Surrogate-model predictions for real and hypothetical materials

ML-DFT (r2SCAN) predicts that Ag2Ga2Te3S (space group C2) has an optical permittivity ε_opt of 9.0.
ML-DFT (r2SCAN) gives amorphous SiO2/HfO2 with an oxide layer of 50% Al and 50% V (remark: a learned potential made the glass; this method failed a lab check; the HfO2 is largely crystalline) a V_th shift of 0.029 V.